Learned estimates of DFT results:

NaW(O2)F5 (Fmm2); ML-r2SCAN+U; electron effective mass 13.4 electron masses
Bi3NbO7 (P-1); ML-DFT (r2SCAN); electron effective mass 1.40 electron masses
RbMgWF6 (Imma); ML-r2SCAN+U; electron effective mass 0.57 electron masses
Rb3YTi2O7 (P63/mmc); ML-DFT (r2SCAN); electron effective mass 1.94 electron masses
SrAg2TeSe (P3m1); ML-r2SCAN+rVV10; electron effective mass 0.152 electron masses
ZnSiTeO6 (P-31c); ML-DFT (r2SCAN); electron effective mass 0.37 electron masses
Tl5At3Br2 (C2/m); ML-r2SCAN+rVV10; electron effective mass 0.31 electron masses
Ag3(AsF6)I2 (Pm); ML-HSE06 with spin-orbit coupling where it matters, over all directions; electron effective mass 0.43 electron masses
Sr3Ca5Mn7HfO24 (Cm); ML-r2SCAN+U; electron effective mass 0.47 electron masses
C11H10N4O (Aea2); ML-r2SCAN+rVV10; electron effective mass 4.9 electron masses
NZP-type KHf2(PO4)3; ML-DFT (r2SCAN); electron effective mass 4.5 electron masses
SrMnCl4 (I41/a); ML-r2SCAN+U+rVV10; electron effective mass 4.9 electron masses
Rb2KScCl6 (P21/c); ML-r2SCAN+rVV10; electron effective mass 15.6 electron masses
H8C6BrO (P1); ML-r2SCAN, without spin-orbit coupling, over all directions; electron effective mass 5.1 electron masses
CsCoS2 (P21/m); ML-DFT (r2SCAN); electron effective mass 1.95 electron masses
C12H10Cl2N2S2 (P21/c); ML-r2SCAN+rVV10; electron effective mass 4.5 electron masses
K6Pu2MnIn2Cl18 (P21/c); ML-r2SCAN+U+rVV10; electron effective mass 29 electron masses
C10H17NaN4O5 (P21); ML-r2SCAN+rVV10; electron effective mass 8.9 electron masses
Sb3Br2ClO3F24 (P1); ML-r2SCAN+rVV10; electron effective mass 18.4 electron masses
CsAg3ZrS4 (P-43m); ML-r2SCAN+rVV10; electron effective mass 0.38 electron masses
Fr2K3Ti6As5Br9 (P23); ML-r2SCAN+U+rVV10; electron effective mass 3.9 electron masses
GeSb2O7 (C2221); ML-DFT (r2SCAN); electron effective mass 0.28 electron masses
K2CoCl4F2 (C2/m); ML-r2SCAN+U; electron effective mass 5.1 electron masses
K3SrCd2F9 (P-3m1); ML-DFT (r2SCAN); electron effective mass 0.54 electron masses
Al2Mo3O12 (R-3c); ML-r2SCAN+rVV10; electron effective mass 9.7 electron masses
ZnAsTaO6 (P42nm); ML-DFT (r2SCAN); electron effective mass 0.76 electron masses
LiNbSeS (R3m); ML-r2SCAN+rVV10; electron effective mass 0.61 electron masses
P2GeTeAt2 (Pm); ML-HSE06 + SOC; electron effective mass 0.28 electron masses
Ba7Nb4MoO20 (P3m1); ML-r2SCAN+rVV10; electron effective mass 3.6 electron masses
Tl3(B12H12)Br (R-3m); ML-DFT (r2SCAN); electron effective mass 0.80 electron masses
NbAgO3 (Pbam); ML-DFT (r2SCAN); electron effective mass 0.67 electron masses
C12H8BrCuRu2 (R3m); ML-r2SCAN+rVV10; electron effective mass 2.13 electron masses